Surrogate-model predictions for materials that may not exist (not calculations).

- Ga0.375In0.625As/In0.75Al0.125Ga0.125As0.75Sb0.25 heterostructure, strained to ZnSe0.5625Te0.4375 (110): ML-HSE06 + SOC (remark: this method failed a lab check) hole barrier from the first layer into the second -0.4 eV